Li4CrCo7F24 (P4/mmm), (001) surface, from the bulk band edges by ML-r²SCAN+U => ionization potential 6.91 eV
Na$_{2}$Cu$_{4}$S$_{3}$ (C2/m), Ni substitutional on Cu ($\mathrm{Ni_{Cu}}$), in the growth that favours it most by ML-r²SCAN with HSE06 band edges (remark: further charges may be stable) => formation energy ΔE$_{f}$ with the Fermi level at the center of the bandgap 0.43 eV
RuAl(110)/NaTaO$_{3}$(120) interface by ML-r²SCAN+rVV10 with HSE06 band edges => electron injection barrier 0.32 eV
gallium(III) arsenate (P3$_{1}$21), Cr substitutional on Ga ($\mathrm{Cr_{Ga}}$) by ML-r²SCAN with HSE06 band edges (remark: further charges may be stable) => trap level E$_{t}$ − E$_{v}$ (0/-) 5.25 eV
(100)-oriented Cd$_{16}$IrS$_{16}$ surface (I$\bar{4}$3m) by ML-r2SCAN meta-GGA => specific surface energy 0.64 J/m²
Sr$_{8}$Zn$_{4}$In$_{3}$Ga (P4/mmm) by ML-r2SCAN meta-GGA => bulk modulus 29.6 GPa
UGeO4 (Cmmm), (170) surface, from the bulk band edges by ML-r²SCAN+U => ionization potential 5.50 eV
C$_{16}$H$_{24}$N$_{6}$O$_{22}$ (R3m) by ML-r2SCAN meta-GGA => bulk modulus 24.3 GPa
amorphous Si55Al18B17La10 oxide by ML-r²SCAN with HSE06's shift (remark: a learned potential made the glass; this method failed a lab check) => predicted optical band gap E$_{g}$ from the Tauc plot 6.74 eV
(001)-oriented Y$_{4}$SbSe$_{2}$ surface (Cmcm) by ML-r²SCAN+rVV10 => specific surface energy 1.05 J/m²
(110)-oriented Ag$_{2}$HgGeSe$_{2}$S$_{2}$ surface (C2) by ML-r²SCAN+rVV10 => specific surface energy 0.41 J/m²
RhTe$_{2}$ contact to 1L SnS$_{2}$ by ML-r²SCAN+rVV10 => work of separation without relaxation 0.26 J/m²
Nb$_{2}$Cu$_{4}$Zn$_{5}$ (Fmmm) by ML-r2SCAN meta-GGA => heat of formation -0.05 eV/atom
ZrSiSe contact to 1L phosphorene by ML-r²SCAN+rVV10 => work of separation without relaxation 0.30 J/m²
Ba5Y2Al2ZrO13 (P63/mmc), at 300 K by ML-r2SCAN meta-GGA => monoisotopic lattice thermal conductivity 2.09 W/mK
cubic Ag(111) with a cubic YB$_{12}$(110) overlayer by ML-r²SCAN+rVV10 (remark: this method failed a lab check) => work of separation W$_{sep}$ 2.23 J/m²